Estimates for ideal, clean interfaces

In(101) on top of MgGa<sub>2</sub>O<sub>4</sub>(001) | ML-estimated r2SCAN+rVV10 (remark: this method failed a lab check: a work of adhesion's change between two substrates) | work of separation (WoS) 0.48 J/m2
film of IrGe(001) [Pnma] on AlP(100) [F-43m] | ML-estimated r2SCAN+rVV10 (remark: this method failed a lab check: work of separation) | work of interfacial separation 2.35 J/m2
Pmn21 Cu2CdSiS4(110) on P42/mmc PtS(110) | ML-estimated r2SCAN+rVV10 | work of interfacial separation 0.7 J/m2
R-3m Bi2Te2S(0001) on P-3m1 MgBr2(0001) | ML-estimated r2SCAN+rVV10 | work of interfacial separation 0.18 J/m2